Machine-learning estimates, not calculations

Formula & Space group & Case & Method & Remark & Trap level E$_{t}$ − E$_{v}$ (2+/+) [eV] \\
\hline
polar orthorhombic HfO$_{2}$ & Pca2$_{1}$ & Al-Nb pair (Al$_{Hf}$–Nb$_{Hf}$) & ML-HSE06 hybrid DFT & shallow levels aren't counted & 0.39 \\
rhombohedral AlLaO$_{3}$ & - & Re-F pair (Re$_{Al}$–F$_{i}$) & surrogate HSE06 hybrid DFT & shallow levels aren't counted & 2.47 \\